{"formula": "HfCo4B", "sg": "P6/mmm", "xc": "ML-DFT (r2SCAN)", "average linear thermal expansion coefficient at room temperature [×10⁻⁶ K⁻¹]": 9.5}